Properties predicted by machine learning

With ML-DFT (r2SCAN), we obtain for Zn₂SiF₈ (space group C2/m) (T = 300 K) a lattice thermal conductivity κ_l in the absence of isotopic disorder of 3.8 W/mK. Calculations on Zn2Si2As3P (space group C2) (at 300 K) with ML-DFT (r2SCAN) yield a lattice thermal conductivity κ_l in the absence of isotopic disorder of 21.6 W/mK. Calculations on AgCe₃GeS₇ (space group P6₃) (T = 300 K) with ML-DFT (r2SCAN) yield a lattice thermal conductivity κ_l in the absence of isotopic disorder of 1.83 W/mK. With ML-r²SCAN+rVV10, we obtain for Ag₂CaSiTe₄ (space group I4̄2m) (T = 300 K) a lattice thermal conductivity κ_l in the absence of isotopic disorder of 0.44 W/mK. Calculations on Lu₄P₂O₉ (space group R3m) (T = 300 K) with ML-DFT (r2SCAN) yield a lattice thermal conductivity κ_l in the absence of isotopic disorder of 3.11 W/mK. With ML-r²SCAN+rVV10, we obtain for Sc₃In₁₁Se₁₉S₂ (space group Cm) (temperature: 300) an isotopically pure average lattice thermal conductivity at room temperature (r2SCAN, BTE) of 0.96 W/mK. Calculations on RaSn₃S₆ (space group P2₁/m) (T = 300 K) with ML-r²SCAN+rVV10 yield a lattice thermal conductivity κ_l in the absence of isotopic disorder of 1.20 W/mK. Calculations on chalcopyrite CuAlTe₂ (temperature: 300) with ML-r²SCAN+rVV10 yield an isotopically pure average lattice thermal conductivity at room temperature (r2SCAN, BTE) of 11.3 W/mK. With ML-DFT (r2SCAN), we obtain for Ba2HfF8 (space group Pnma) (at 300 K) a lattice thermal conductivity κ_l in the absence of isotopic disorder of 1.20 W/mK. With ML-r²SCAN+U, we obtain for SrMnO₂Br (space group Cmcm) (T = 300 K) a lattice thermal conductivity κ_l in the absence of isotopic disorder of 5.5 W/mK. With ML-DFT (r2SCAN), we obtain for LaTaO₄ (space group C2/c) (T = 300 K) a lattice thermal conductivity κ_l in the absence of isotopic disorder of 3.5 W/mK. Calculations on Ge16IF31 (space group P1) (at 300 K) with ML-DFT (r2SCAN) yield a lattice thermal conductivity κ_l in the absence of isotopic disorder of 0.56 W/mK.